Every entry in this file is a machine-learned estimate of what the listed functional would return, not a calculated or measured result. Some random noise has been added.

The estimated HSE06 hybrid DFT value of the binding energy (positive if they attract) (between neutral defects) for the complex formed by molybdenum in an interstitial position and manganese in an interstitial position in anatase titanium(IV) oxide (I41/amd) is 0.6 eV.
In the case of Ru on Hf's site next to interstitial Pt in HfSiO4 (I41/amd), the binding energy (positive if they attract) (between neutral defects) from estimated HSE06 hybrid DFT is about 6.63 eV.
Checked the estimated HSE06 hybrid DFT neutral complex binding energy for the 1NN complex of a single Bi atom replacing Te with the Na adatom in monolayer MoTe2 and got 1.15 eV.
As for Cl on O's site next to Cl on O's site in hexagonal La2O3 (P-3m1), the pair binding energy (neutral pair from neutral constituents, positive means attraction) with estimated HSE06 hybrid DFT comes out at -0.56 eV.
We report the estimated HSE06 hybrid DFT E_bind (neutral pair from neutral constituents, positive if bound) for a nearest-neighbor C_O–Ba_La pair in hexagonal La2O3 as about 0.0 eV.
